None of the values below was calculated or measured; each is a machine-learned estimate of what the named method would yield. Some random noise has been added.

Estimated relaxed work of separation (cost per unit area of detaching the film, with the impurity on the more favourable face) for the Cu(001)/N-ended TaN(10-12) (tungsten carbide structure) junction incorporating C impurities at 2.2e14 cm⁻² (remark: not checked against measurements) (ML-estimated r2SCAN): about 1.7 J/m².
For the neutral-pair binding energy (positive when the pair is more stable than its separate neutral parts) for a pair of adjacent defects in silicon comprising interstitial Pd and the N interstitial, the ML-estimated HSE06 value is 1.7 eV.
For reference, the ML-estimated HSE06 defect-defect binding energy for a single O atom replacing Si as a nearest neighbour of an interstitial Ru atom in SiGe, ordered as zinc blende (the real alloy is random) (remark: all defects neutral) is 1.8 eV.
The ML-estimated r2SCAN+rVV10 data give the work of adhesion (energy per area to part the interface into relaxed surfaces, leaving the impurity where the energy is lower) for the interface between Ni(111) and N-ended TaN(11-21) (ε-TaN structure) containing C impurities at 8.6e14 cm⁻² (remark: this method has passed no lab check, and failed one on pairs that react) as 2.86 J/m².
Result for an interstitial Sc atom and O at an interstitial site on neighbouring sites in BAs, ML-estimated HSE06 level, pair binding energy (energy of the isolated neutral defects minus that of the neutral pair): 1.9 eV.
The ML-estimated r2SCAN number for the bulk-to-interface segregation energy of a single Sb atom replacing Si where LaCu2 meets Si(001) (remark: an idealized interface) is about -1.3 eV.
If ML-estimated r2SCAN+rVV10 is used for NiAl(110) on CoSi(001) (FeSi structure) with 7.0e14 atoms/cm² of O trapped beneath the film (remark: this method has passed no lab check, and failed one on pairs that react), the resulting work of separation is 1.2 J/m².
According to ML-estimated HSE06, the pair stabilization energy (energy saved by combining two neutral defects into a neutral complex) for SiGe (F-43m) containing a single Zr atom replacing Ge and substitutional Ru on the Ge site as nearest neighbours equals 0.7 eV.
